an ML model of an optimally tuned hybrid predicts that Ba3ZrTc2Ge2O11 (space group P-1) has a predicted band gap of 2.67 eV. ML-HSE06 predicts that CoSnF7 (space group P43212) has a predicted band gap of 4.03 eV. ML-HSE06 predicts that Pr2Si3Br2O6 (space group I4) (remark: 4f levels left out) has a predicted band gap of 3.16 eV. ML-DD-RSH-CAM with spin-orbit coupling predicts that Ta3Al2GaGe6O18 (space group P-1) has a predicted band gap of 4.16 eV. ML-HSE06 gives Ba6Ce3Ti2Ir3O20 (space group Fm-3m) a predicted band gap of 1.46 eV. ML-HSE06 gives ZrSn2O6 (space group Pnnm) a predicted band gap of 3.70 eV. ML-DD-r2SCANH predicts that Ag2PdF4 (space group P21/c) has a predicted band gap of 3.63 eV. ML-HSE06 predicts that C14H34B18NiOP4 (space group P1) has a predicted band gap of 2.73 eV.